Estimates, from a fitted model

Columns: ML-estimated energy gap [electron volts]; ML-estimated Debye temperature [K]; ML-estimated linear thermal expansion coefficient [10⁻⁶/K]; ML-estimated incompressibility [GPa]
SnAs2O7 4.08 411 5.0 66
Ge$_{0.18}$TePb$_{0.82}$ 0.29 170 20.7 39.0
K2Ga2N3 2.29 414 15.1 82
Hg4SeCl6 3.12 118 32.8 20.4
EuMg$_2$Sb$_{1.6}$Bi$_{0.4}$ 0.63 231 13.0 37.8
Ba$_2$PN$_3$ 2.90 311 12.0 84
indium copper selenide In$_{1.97}$Cu$_{0.03}$Se$_{2.99}$ 1.57 181 10.9 31.8
CaI1.94Sb0.06 4.83 143 27.2 14.8
SrLa2BaO5 4.77 346 13.2 93
lanthanum aluminum gallium arsenide LaAl$_{1.84}$Ga$_{0.16}$As$_2$ [No. 194] 0.56 305 11.3 73
Si$_{0.999}$Sn$_{0.001}$ 1.10 634 2.5 97
Cs$_5$BiP$_4$Se$_{11.2}$S$_{0.8}$ 1.81 130 29.1 14.1
ZnAl$_2$O$_{1.76}$Se$_{2.24}$ 3.70 327 7.8 60
RbAlSnS4 3.00 204 19.3 18.8
Ag$_2$Tl$_2$S$_3$Cl$_2$ 2.00 146 20.4 27.5
LiMgP$_{0.7}$V$_{0.3}$O$_4$ 3.66 647 10.6 93
Cs2ZnSi3S8 4.23 217 19.6 20.9
Sr$_4$Se$_{0.94}$S$_{0.06}$I$_6$ 4.27 154 30.1 23.9
CsYbSe$_3$S 1.54 160 22.7 25.2
Cs$_3$Sb$_{1.21}$Bi$_{0.79}$Cl$_9$ 2.81 150 33.4 14.9
SrGa2S4 3.98 290 12.8 40.9
Ba$_5$S$_4$O 3.42 223 14.4 48.8
Y6Se0.03W0.97O12 3.65 476 8.9 155
sodium calcium cadmium antimonide Na$_{2.8}$Ca$_{0.2}$CdSb$_2$ 0.82 200 27.8 26.8